Task: estimate the ML-DFT-r2SCAN result for K$_{2}$Hf(IO$_{3}$)$_{6}$ (R$\bar{3}$, #148).
Answer: ε$_{inf}$ 3.8

Task: estimate the ML-r2SCANh result for Ca2SnO4 (Pc).
Answer: ε$_{inf}$ 3.5